Machine-learning estimates, not calculations

film of cubic Laves phase NdMg2 (111) on rhombohedral InSe (0001) by ML-predicted r²SCAN+rVV10 (remark: this method failed a lab check: work of separation) => work of separation 1.67 J m-2